Estimated by a model fitted to DFT

Crystal; Method; Remark; Result
orthorhombic PdF4 (110)/spinel Co3O4 (111) stack; ML-r²SCAN+rVV10; -; work of separation per unit area 1.89 J/m2
tetragonal TaO2 (101)/rhombohedral NaBiO3 (0001) stack; ML-r²SCAN+rVV10; this method failed a lab check: work of separation; work of separation per unit area 5.15 J/m2
hexagonal Zr (0001)/CsCl-type NdCd (110) stack; ML-r²SCAN+rVV10; -; work of separation per unit area 2.55 J/m2
fcc Co (100)/anti-ThCr2Si2-type Gd2BiO2 (101) stack; ML-r²SCAN+rVV10; -; work of separation per unit area 1.9 J/m2
tetragonal WB (112)/CrB-type NiB (010) stack; ML-r²SCAN+rVV10; -; work of separation per unit area 3.33 J/m2
Cmcm ScGe(111) on Fm-3m DyH2(111); ML-r²SCAN+rVV10; -; work of separation per unit area 1.48 J/m2
P4/nmm LiOH(001) on Pbca HfO2(001); ML-r²SCAN+rVV10; -; work of separation per unit area 0.42 J/m2
orthorhombic Ag2SeO4 (011)/Ruddlesden-Popper Ba2ZrS4 (001) stack; ML-r²SCAN+rVV10; -; work of separation per unit area 0.95 J/m2
Fm-3m Ni(100) on Fddd Ag2SeO4(001); ML-r²SCAN+rVV10; this method failed a lab check: work of separation; work of separation per unit area 2.39 J/m2
hexagonal YGa2 (11-20)/tetragonal CuAl2 (110) stack; ML-r²SCAN+rVV10; -; work of separation per unit area 2.3 J/m2
cubic HfC (100)/tetragonal Y2BiO2 (103) stack; ML-r²SCAN+rVV10; -; work of separation per unit area 1.44 J/m2
hexagonal Mg (10-10)/cubic HfRu (100) stack; ML-r²SCAN+rVV10; -; work of separation per unit area 3.58 J/m2
cubic PbSe (100)/kesterite Cu2ZnGeTe4 (001) stack; ML-r²SCAN+rVV10; -; work of separation per unit area 0.67 J/m2
P63/mmc Zn(10-10) on F-43m CdTe(100); ML-r²SCAN+rVV10; this method failed a lab check: work of separation; work of separation per unit area 0.53 J/m2
Nb(110) on AlPO4(10−12) (berlinite structure); ML-r²SCAN+rVV10; this method failed a lab check: a work of adhesion's change between two substrates; interface separation energy 1.97 J/m2
Fe (110) on Sc2Si2O7 (110) (thortveitite type); ML-r²SCAN+rVV10; this method failed a lab check: a work of adhesion's change between two substrates; interface separation energy 1.22 J/m2
Fdd2 Ba3P4(010) on F-43m BP(100); ML-r²SCAN+rVV10; -; work of separation per unit area 1.2 J/m2
Pm-3m HoHg(110) on Fd-3m YPt2(110); ML-r²SCAN+rVV10; -; work of separation per unit area 3.15 J/m2
rhombohedral PtTe (0001)/hexagonal Hf2S (0001) stack; ML-r²SCAN+rVV10; -; work of separation per unit area 2.3 J/m2
Fm-3m Al(100) on F-43m BAs(110); ML-r²SCAN+rVV10; this method failed a lab check: work of separation; work of separation per unit area 1.74 J/m2
cubic Fe (110)/trigonal IrGe4 (10-11) stack; ML-r²SCAN+rVV10; -; work of separation per unit area 3.37 J/m2
Sc (0001) on Ti-ended Ti5Si3 (0001) (Mn5Si3 type); ML-r²SCAN+rVV10; this method has passed no lab check, and failed one on pairs that react; interface separation energy 2.85 J/m2
rock-salt ThSe (100)/orthorhombic Pt2Ge3 (100) stack; ML-r²SCAN+rVV10; -; work of separation per unit area 2.08 J/m2
cubic Mo3Si (110)/perovskite KMgH3 (110) stack; ML-r²SCAN+rVV10; this method failed a lab check: work of separation; work of separation per unit area 1.83 J/m2